- NiZrSe5 (space group C2/m, monoclinic): ML-r²SCAN+rVV10 reflectance (550 nm) 41.5 %
- La4Ge7 (space group C222_1, orthorhombic): ML-r2SCAN Poisson ratio 0.267
- CaZnO2 (space group Pna2_1, orthorhombic): ML-GW (G0W0 from r²SCAN) predicted least direct gap with spin-orbit coupling 4.56 eV
- RhNb3Ge4 (space group Pm, monoclinic): ML-r2SCAN hydrostatic bulk modulus 169 GPa
- Y2O3 (space group C2/m, monoclinic), zirconium-for-yttrium substitution, defect formation energy minimized over growth conditions: ML-r²SCAN with HSE06 band edges (remark: further charges may be stable) formation energy with Fermi level at valence band top (charge +1) -4.01 eV
- Sr3Y3Nb8In2Au6 (space group R-3m, rhombohedral): ML-r2SCAN formation energy with spin-orbit coupling -0.39 eV/atom
- SrErAuTe3 (space group Pnma): ML-r²SCAN+rVV10 hole mass (along c) 0.91 m_e
- YIr2Sn (space group Fm-3m): ML-r2SCAN states at the Fermi level 0.478 per eV per atom
- ScTaO4 (space group I4_1md, tetragonal): ML-r²SCAN+U predicted band gap with spin-orbit coupling 3.63 eV
- Ba5TiV3Ga (space group R32, rhombohedral): ML-r2SCAN Debye temperature 130 K
- La3Y2Cr2 (space group P31m, trigonal): ML-r2SCAN daylight through a 10 nm film 23.4 %
- Li2ZnSe2 (space group P-1, triclinic): ML-r2SCAN hole density of states mass 1.76 m_e